compound, space group, system, functional, remark, result
Ga₃ScN₄, "Cm, monoclinic", point defect V_N, ML-HSE06 hybrid DFT, further charges may be stable, acceptor level (0/-) above Ev 3.22 eV
InCdSbTe, "P2₁/c, monoclinic", -, ML-r2SCAN meta-GGA, -, ion-clamped dielectric constant (r²SCAN) 10.9
Cu₂Pd₃Sc, "Cmmm, orthorhombic", -, ML-r2SCAN meta-GGA, -, plasma energy 4.41 eV
"interface between Sb₃W and ZrO₂, with 2 O/nm² at the interface", -, -, ML-r2SCAN meta-GGA, a learned potential made the glass, W_sep (unrelaxed) 1.15 J m⁻²
hexagonal Nb₂AlC(0001) deposited on fcc Pt(111), -, -, ML-r²SCAN+rVV10, this method failed a lab check, interfacial work of separation 6.18 J m⁻²
V₄HfO₁₂, "Pbcn, orthorhombic", -, ML-r2SCAN meta-GGA, -, CBM effective mass 2.07 mₑ
orthorhombic BaSiO₃(001) on trigonal La₂O₂S(0001), -, -, ML-r²SCAN+rVV10 with HSE06 band edges, -, valence band step from La₂O₂S to BaSiO₃ -1.64 eV
VHf₇O₁₆, "P1, triclinic", -, ML-HSE06 hybrid DFT, -, predicted electronic band gap 3.14 eV
GaPt₂Zr₂Sb, "I4̄2d, tetragonal", "point defect N_Sb, in the growth regime where the defect forms most readily", ML-r²SCAN with HSE06 band edges, further charges may be stable, formation energy for EF in the middle of the band gap 5.48 eV
Ru on F-terminated diamond(001), -, -, ML-r²SCAN with HSE06 band edges, this method failed a lab check, ΦBn 1.63 eV
Al host with Cl solute at T = 600 K, -, -, ML-r2SCAN meta-GGA, -, free energy of solute segregation to grain boundaries -1.41 eV
"Cd₀.₅₆₂₅Mg₀.₄₃₇₅S₀.₃₇₅Se₀.₆₂₅/In₀.₈₇₅Al₀.₁₂₅As₀.₁₂₅P₀.₈₇₅, coherently strained to (001)-oriented InAs₀.₅P₀.₅", -, -, ML-HSE06 + SOC, this method failed a lab check, conduction band step from Cd₀.₅₆₂₅Mg₀.₄₃₇₅S₀.₃₇₅Se₀.₆₂₅ to In₀.₈₇₅Al₀.₁₂₅As₀.₁₂₅P₀.₈₇₅ -0.10 eV
Sn3O4, P21/c, Ba on O's site, ML-HSE06 hybrid DFT, further charges may be stable, acceptor level (0/-) above Ev 1.86 eV
FrBrF₆, "R3̄, rhombohedral", -, ML-r2SCAN meta-GGA, -, optical dielectric constant 2.49
Ag₅Sm₄P₇, "I4̄2m, tetragonal", (101)-oriented surface, ML-r²SCAN+rVV10, -, E_surf 1.09 J m⁻²
Au(111) on an Y₂SiO₅(001) (X2 oxyorthosilicate structure) substrate, -, -, ML-r²SCAN+rVV10, this method failed a lab check, interfacial work of separation 0.77 J m⁻²
PdPoCl₂, "P1̄, triclinic", (001)-oriented surface, ML-r²SCAN+rVV10, -, valence band maximum below the vacuum level 6.67 eV
"amorphous Ta–Sb–Te–Se (7 at.% Ta, 20 at.% Sb, 29 at.% Te and 44 at.% Se)", -, -, ML-r²SCAN+D3, a learned potential made the glass, predicted bandgap without tail states 1.19 eV
zinc tin nitride, "Pmc2₁, orthorhombic", "neutral point defect V_Sn, tin chemical potential at its upper limit", ML-r2SCAN meta-GGA, -, E_form 5.56 eV
Sn₃Sc₂TeO₁₂, "Cmm2, orthorhombic", (041)-oriented surface, ML-r2SCAN meta-GGA, -, valence band maximum below the vacuum level 7.23 eV
Ba5TaN5, Pbcm, -, ML-r2SCAN meta-GGA, -, CBM effective mass 0.61 mₑ
Zn₃Mg₃Ba₂O₈, "Pc, monoclinic", -, ML-r2SCAN meta-GGA, -, shear modulus 41.1 GPa
In₂Y₃RbSe₆, "P1̄, triclinic", "neutral point defect V_Y, yttrium chemical potential at its upper limit", ML-r2SCAN meta-GGA, -, E_form 6.10 eV
amorphous SiMgAlOx (Si:Mg:Al = 56:33:11), -, -, ML-r²SCAN+rVV10, a learned potential made the glass, formation energy -3.00 eV atom⁻¹